# Neural-network predictions for possibly hypothetical materials (not simulated directly)

[ML-r2SCAN meta-GGA] Sr3CaPtO6 (space group R-3c): CBM effective mass = 5.5 m₀
[ML-r²SCAN with HSE06 band edges] Pt3Sn on Si(110), with segregated S (remark: this method failed a lab check): electron Schottky barrier = 0.47 eV
[ML-r²SCAN+rVV10] C₁₀H₁₆Br₅Ag₃N₄Se₂ (space group C2/c): CBM effective mass = 3.1 m₀
[ML-r²SCAN+rVV10 with HSE06 band edges] hexagonal AlB₂ (0001)/cubic SiGe (110) stack (remark: this method failed a lab check): electron Schottky barrier = 0.60 eV
[ML-r2SCAN meta-GGA] TaMoN/BAs (110) stack: specific interfacial energy = 0.59 J/m^2
[ML-r²SCAN+U] ErV2O5 (space group Pbam) (remark: without LO-TO splitting): highest Γ-point phonon frequency = 754 cm^-1
[ML-r2SCAN meta-GGA] amorphous W74Ta26 (remark: a learned potential made the glass): density = 16.63 g/cc
[ML-r²SCAN+rVV10] Ni (111) on NiSi (210) (MnP type) (remark: this method failed a lab check): ideal work of separation (W_sep) = 3.78 J/m^2
[ML-r²SCAN+rVV10 with HSE06 band edges] Fm-3m PbTe(110) on R-3c ScBO3(10-11): valence-band offset (PbTe minus ScBO₃) = 3.44 eV
[ML-r²SCAN+rVV10 with HSE06 band edges] Im-3m Ta(111) on P-4m2 AlInAs2(001) [zincblende (100)] (remark: this method failed a lab check): electron Schottky barrier = 0.58 eV
[ML-r2SCAN meta-GGA] PbPdBr₆ (space group C2/c), neutral vacancy on the bromine sublattice (V_{Br}), bromine-rich environment: defect formation enthalpy ΔHf = 0.96 eV
[ML-r2SCAN meta-GGA] Ba₆MgMnF₁₆ (space group P2/c): electronic part of the relative permittivity (εel) = 2.38
[ML-r2SCAN meta-GGA] Rb₉ZrInCu₄Si₁₂ (space group P1̄): electronic contribution to the dielectric constant from r2SCAN = 7.59
[ML-r2SCAN meta-GGA] Th₃OsC₃ (space group P4/mmm), neutral vacancy on the carbon sublattice (V_{C}), carbon-rich environment: defect formation enthalpy ΔHf = 0.92 eV
[ML-r2SCAN meta-GGA] Ca₅CdNiSe₇ (space group R3m): electronic contribution to the dielectric constant from r2SCAN = 6.35
[ML-r2SCAN meta-GGA] Zr₃Sc₂FeSiC₄ (space group Pmmn): electron-phonon resistivity at 300 K = 58 μΩ cm